Calculated results with some random noise added

Calculations on a zinc divacancy (V_{Zn}–V_{Zn}) in monoclinic indium gallium zinc oxide InGaZnO4 (P2/m, monoclinic) (long-range-ordered alloy) with approximate hybrid DFT (HSE06) (remark: v_Zn–v_Zn can rearrange into a lower defect; the host may rearrange around v_Zn(+1); a lower state of v_Zn(+1) may be missing) yield an association energy (V_{Zn} (q = -2) + V_{Zn} (q = +1) -> (V_{Zn}-V_{Zn}) (q = -1), positive = bound) of 1.59 eV.

With approximate hybrid DFT (HSE06), we obtain for a Ga-vacancy complex (V_{Ge}–Ga_{Ge}) in Ge-I an association energy (Ga_{Ge} (q = -1) + V_{Ge} (q = -1) -> (Ga_{Ge}-V_{Ge}) (q = -2), positive = bound) of 0.28 eV.

With approximate hybrid DFT (HSE06), we obtain for a S–Hf defect pair (S_{O}–Hf_{Si}) in alpha-quartz SiO2 (P3221, trigonal) an association energy (neutral pair from neutral constituents, positive = bound) of 0.3 eV.

Calculations on Be on Al's site next to C on N's site in wurtzite AlN (P63mc) with approximate hybrid DFT (HSE06) (remark: Be_Al–C_N(+4) may not be converged) yield a (4+/0) CTL above the VBM of 1.02 eV.

With approximate hybrid DFT (HSE06), we obtain for a vacancy–O defect pair (V_{P}–O_{P}) in zincblende GaP (F-43m, cubic) (remark: O_P–v_P(-1) can rearrange into a lower defect; the host may rearrange around O_P–v_P(-1); O_P–v_P can rearrange into a lower defect; v_P can rearrange into a lower defect) an association energy (O_{P} (q = 0) + V_{P} (q = -1) -> (O_{P}-V_{P}) (q = -1), positive = bound) of 1.59 eV.

With approximate hybrid DFT (HSE06), we obtain for a Cl–Ca defect pair (Cl_{O}–Ca_{Zr}) in monoclinic ZrO2 (remark: the host may rearrange around Ca_Zr(0)) an association energy (neutral pair from neutral constituents, positive = bound) of 4.01 eV.

Calculations on vacancy-assisted diffusion of substitutional Cd on Be sites in wurtzite BeO (doubly negative) with approximate DFT (r2SCAN) yield a ΔEm for migration in the (0 0 1) plane of 2.21 eV.

With approximate hybrid DFT (HSE06), we obtain for a Sr–Ga defect pair (Sr_{Hf}–Ga_{Hf}) in monoclinic hafnium zirconium oxide HfZrO4 (Pc, monoclinic) (long-range-ordered alloy) an association energy (Ga_{Hf} (q = -1) + Sr_{Hf} (q = -2) -> (Ga_{Hf}-Sr_{Hf}) (q = -3), positive = bound) of 0.05 eV.

With approximate hybrid DFT (HSE06), we obtain for a Sb–Sb defect pair (Sb_{Si}–Sb_{Si}) in zincblende SiGe (F-43m, cubic) (long-range-ordered alloy) an association energy (Sb_{Si} (q = +1) + Sb_{Si} (q = +1) -> (Sb_{Si}-Sb_{Si}) (q = +2), positive = bound) of -0.44 eV.

With approximate hybrid DFT (HSE06), we obtain for vacancy-assisted diffusion of substitutional Hf on In sites in bixbyite In2O3 (doubly negative) an E_mig for 3D diffusion of 3.22 eV.

Calculations on vacancy-assisted diffusion of substitutional vanadium on Cu sites in fcc Cu with approximate DFT (r2SCAN) yield an E_mig for 3D diffusion of 0.45 eV.

With approximate hybrid DFT (HSE06), we obtain for a vacancy–S defect pair (V_{O}–S_{O}) in m-HfO2 (remark: S_O–v_O(+8) is lower with its parts further apart; S_O–v_O(+8) has rearranged away from the named sites; S_O–v_O(+8) may not be converged; S_O–v_O(+6) is lower with its parts further apart; S_O–v_O(+6) has rearranged away from the named sites; S_O–v_O(+6) may not be converged; the host may rearrange around S_O–v_O(+6); the host may rearrange around S_O–v_O(+8); a level of S_O–v_O may be missing) a (8+/6+) CTL above the VBM of -0.11 eV.

Calculations on As on Si's site next to interstitial Ni in diamond cubic Si (Fd-3m) with approximate hybrid DFT (HSE06) (remark: As_Si–Ni_i(0) is lower with its parts further apart) yield an association energy (neutral pair from neutral constituents, positive = bound) of 0.15 eV.

With approximate hybrid DFT (HSE06), we obtain for a B–B defect pair (B_{Si}–B_{Si}) in beta-Si3N4 (remark: the host may rearrange around B_Si–B_Si(+1)) an association energy (EF at the VBM, positive = bound) of 1.63 eV.

With approximate DFT (r2SCAN), we obtain for vacancy-assisted diffusion of substitutional Ca on B sites in zincblende BAs (net charge -4) (remark: The guest and the vacancy have formal charges of one sign, so they may repel, and be kept together only by the definition; The r2SCAN search in 216 sites also met a path whose top is at only about 3.2 eV) an E_mig for 3D diffusion of 3.58 eV.

Calculations on vacancy-assisted diffusion of substitutional Zn on Mg sites in rocksalt MgO (doubly negative) with approximate hybrid DFT (HSE06) (remark: 1 of the search's elastic bands or relaxations gave no result, which could hide a lower path) yield an E_mig for 3D diffusion of 1.79 eV.

Calculations on a vacancy–N defect pair (V_{Al}–N_{O}) in rhombohedral AlLaO3 with approximate hybrid DFT (HSE06) (remark: the host may rearrange around N_O–v_Al(+4); the host may rearrange around v_Al(+1)) yield an association energy (N_{O} (q = +3) + V_{Al} (q = +1) -> (N_{O}-V_{Al}) (q = +4), positive = bound) of 7.36 eV.

With approximate hybrid DFT (HSE06), we obtain for a Ga–As defect pair (Ga_{Ge}–As_{Ge}) in rutile GeO2 (P42/mnm, tetragonal) an association energy (neutral pair from neutral constituents, positive = bound) of 3.87 eV.

With approximate DFT (r2SCAN), we obtain for C_{i} diffusion in bcc W an E_mig for 3D diffusion of 1.49 eV.

Calculations on a Sc–As defect pair (Sc_{Ga}–As_{N}) in wurtzite GaN with approximate hybrid DFT (HSE06) yield an association energy (EF at the CBM, positive = bound) of -0.28 eV.

Calculations on N on O's site next to Y on Ti's site in anatase TiO2 (I41/amd) with approximate hybrid DFT (HSE06) yield an association energy (N_{O} (q = +2) + Y_{Ti} (q = -1) -> (N_{O}-Y_{Ti}) (q = +1), positive = bound) of 0.76 eV.

With approximate DFT (r2SCAN), we obtain for Ni_{i} diffusion in θ-Al2O3 (doubly positive, unpaired electrons: 2) a migration energy (Em) parallel to [0 1 0] of 0.31 eV.

Calculations on Be_{i} diffusion in fluorite-type CaF2 (doubly positive) with approximate hybrid DFT (HSE06) yield an E_mig for 3D diffusion of 1.02 eV.

With approximate hybrid DFT (HSE06), we obtain for Fe on Ga's site next to interstitial Li in β-Ga2O3 (C2/m) a (+/0) CTL above the VBM of 2.9 eV.